Estimates, from a fitted model

# ML-estimated in-plane lattice constant [Å]; ML-estimated bulk modulus [GPa]; ML-estimated highest phonon frequency [cm⁻¹]
F-43m SmMnNi: 7.45 74 237
Fm-3m Pd1.3Co4.7: 3.954 180 263
HfTl$_2$ (P6/mmm, No. 191): 4.723 79 132
BaGdAlO$_4$ (I4/mmm, No. 139): 4.686 130 734
yttrium oxide bromide (P4/nmm, No. 129): 3.855 44 529
Sr$_2$MgIn$_3$ (P6$_3$/mmc, No. 194): 5.687 34 194
HoInZr (P$\bar{6}$2m, No. 189): 6.125 75 195
Gd$_2$CrPtO$_7$ (Fd$\bar{3}$m, No. 227): 9.25 190 710
I4/mmm BaGdCoO4: 3.940 120 645
R-3 P3Se3Br: 10.80 13 508
Pm-3m Ho3AlO: 4.703 90 393
BrPrSe (P4/nmm, No. 129): 5.504 43 206
RuAu$_2$ (P6/mmm, No. 191): 3.370 200 189
V$_{0.96}$Al$_{0.04}$ (P6$_3$/mmc, No. 194): 3.566 160 324
I213 Ho4As6O21: 7.43 120 909
TaHTe (P$\bar{3}$m1, No. 164): 3.667 40 1322
Eu$_2$BClN$_2$ (R$\bar{3}$m, No. 166): 4.473 56 1158
Ti$_{0.91}$Zr$_{0.09}$As$_2$ (P4/nmm, No. 129): 5.123 120 316
Cr$_2$BN (P6$_3$/mmc, No. 194): 3.073 270 806
Ba$_3$Cl$_4$O (P2$_1$3, No. 198): 8.63 35 302
Al$_3$CuTe$_2$As$_2$ (P$\bar{4}$m2, No. 115): 4.161 63 390
pyrochlore Dy$_2$Pd$_2$O$_7$: 10.04 210 666
Gd$_3$Ge$_4$Ni$_{29}$Zn$_{10}$ (P4/nmm, No. 129): 7.73 150 333
DyHg$_2$Au$_4$ (I4/mmm, No. 139): 7.84 110 169
Ni2PtDy (F-43m, no. 216): 4.705 150 252
I4/mcm BaNd2MgS5: 7.93 63 372
YCoAl$_4$Ge$_2$ (R$\bar{3}$m, No. 166): 4.049 90 372
NaCl-type cobalt monocarbide: 4.082 280 695
neodymium digermanate (Fd$\bar{3}$m, No. 227): 9.95 210 772
MnAlRuRh (F$\bar{4}$3m, No. 216): 5.793 200 322
SrPd$_{0.95}$Sb$_{0.05}$Ge$_3$ (I4mm, No. 107): 4.511 76 220
Fm-3m Nb0.95Mn0.05N1.06: 5.815 290 607